Predictions of a model fitted to DFT for real and hypothetical materials

triclinic SrAs₂Se₄ [P1, No. 1], neutral selenium vacancy defect, Se-rich; ML-HSE06+D3; formation energy: 1.03 eV
monoclinic Ti₅VC₄ [C2/m, No. 12], (1 0 0) surface plane; ML-r2SCAN; work function: 3.83 eV
tetragonal MgAl₂SiN₄ [I4̄2m, No. 121], manganese substituting for magnesium, in the growth that favours it most; ML-r2SCAN with HSE06 band edges (remark: further charges may be stable); formation energy with Fermi level in mid gap: -0.05 eV
orthorhombic Cu(O₂)F [C222₁, No. 20]; ML-r2SCAN+rVV10; shear modulus: 39.2 GPa
Al4Ge3 [P2/m]; ML-r2SCAN; plasma frequency: 3.25 eV
tetragonal Rb₄Ni₃F₁₀ [I4/mmm, No. 139]; ML-HSE06; estimated band gap: 6.25 eV
KTaO₃/LaY₀.₂₅Lu₀.₇₅O₃ heterojunction, strained to SrTiO₃ (001); an ML model of a dielectric-dependent hybrid with spin–orbit coupling (remark: this method failed a lab check); hole barrier from the first layer into the second: -0.67 eV
monoclinic NaAlSe₂ [Cc, No. 9], aluminum on the selenium site; ML-HSE06 (remark: further charges may be stable); transition level above valence band (+1/0): 1.90 eV
monoclinic Cu₂MgSiSeS₃ [Cm, No. 8], nitrogen substituting for silicon, in the growth that favours it most; ML-r2SCAN with HSE06 band edges (remark: further charges may be stable); formation energy with Fermi level in mid gap: 4.22 eV
Pb (111)–1L GeS interface; ML-r2SCAN+rVV10 with HSE06 band edges (remark: this method failed a lab check); electron barrier: 0.83 eV
HfLaSiAlON glass (27 at.% Hf, 6.8 at.% La, 6.3 at.% Si, 2.1 at.% Al, 13.3 at.% O and 44.5 at.% N); ML-r2SCAN (remark: a learned potential made the glass); static dielectric constant: 22.8
tetragonal Ca₇Sn₂Bi₂ [P4̄2m, No. 111]; ML-HSE06; estimated band gap: 0.61 eV
Zn11I2O18 [P-3], Zn vacancy, in the growth that favours it most; ML-r2SCAN with HSE06 band edges (remark: further charges may be stable); formation energy with Fermi level in mid gap: 2.99 eV
BaGaAgSe3 [Pnma], at 300 K; ML-r2SCAN+rVV10; isotopically pure lattice thermal conductivity: 0.75 W/(m K)
amorphous Ru0.8Sm0.2O1.9 on monolayer WS2; ML-r2SCAN with hybrid band edges (remark: a learned potential made the glass; this method failed a lab check; 4f levels left out); electron barrier: 0.19 eV
niobium tungsten oxide glass (Nb₀.₈₉W₀.₁₁O₂.₅₅₅); ML-r2SCAN (remark: a learned potential made the glass); static dielectric constant: 21.6